Estimates, from a fitted model

# ML-estimated bandgap [eV]; ML-estimated melting point [K]; ML-estimated ΔH_f [eV/at.]
KGeI$_{3}$ (potassium germanium iodide) = 1.85 630 -0.9
Al$_{7}$Ga$_{4}$Sb$_{11}$ = 1.34 1100 -0.25
BaMn$_{2}$Sb$_{1.95}$Si$_{0.05}$ = 0.42 1500 -0.62
Rb2Sn0.96In0.04I5.95 = 1.30 680 -1.0
I$\bar{4}$ In$_{1.52}$Ga$_{0.48}$CdSe$_{4}$ = 1.91 1200 -0.69
Tl$_{8}$GeSe$_{6}$ = 0.94 760 -0.37
YbEuCuTe$_{3}$ = 1.11 1300 -1.3
Ba$_{0.05}$Cd$_{0.95}$Te = 1.58 1300 -0.56
Cd$_{0.24}$Ga$_{0.76}$Sb$_{0.8}$Te$_{0.2}$ = 0.74 970 -0.25
Ba$_{3}$Ta$_{2}$S$_{9}$ = 1.97 1500 -1.7
Ag$_{2.5}$K$_{2.5}$SnAs$_{3}$ = 0.73 920 -0.35
KSrDySi$_{2}$S$_{7}$ = 3.24 1300 -1.6
BaRuS = 0.85 1700 -1.2
C2/c Ba$_{3}$Mg$_{2}$Si$_{2}$N$_{6}$ = 2.84 1700 -1.2
NdIO = 4.45 1700 -3.0
Sr$_{1.92}$Ba$_{0.08}$ZrMnO$_{6}$ = 2.35 2300 -3.1
CsErZn$_{0.96}$Mg$_{0.04}$Se$_{3}$ = 2.52 1500 -1.6
GdLuO$_{3}$ = 5.77 2600 -3.8
P2$_{1}$/m Li$_{5}$BiTe$_{4}$ = 1.00 1000 -0.9
K1.4Rb0.6VCuS4 = 1.77 1000 -1.1
Al$_{0.9}$Ga$_{0.1}$F$_{3}$ = 10.89 1200 -3.9
Sr2HN = 1.88 1400 -0.74
KGa$_{5}$Cu$_{3}$S$_{12}$ = 1.52 1100 -0.8
P4/nmm BaAgSeF = 2.49 1400 -2.2
P1.7Ta0.3O5 = 5.18 1000 -2.5
CsSn$_{0.44}$Zn$_{0.56}$Cl$_{3}$ = 3.87 690 -1.7
Cmcm O7Sb0.9Ta0.1Tb3 = 4.46 2300 -3.3
K6Mn7Cu4O20 = 1.29 1300 -1.7
AlFe$_{25}$O$_{39}$ = 2.23 1700 -1.8
NaH$_{3}$Os$_{2}$S$_{6}$ = 0.93 790 -0.43
LaNaCuS3 = 1.98 1200 -1.5
ReHg3Se2Cl6 = 2.13 650 -0.69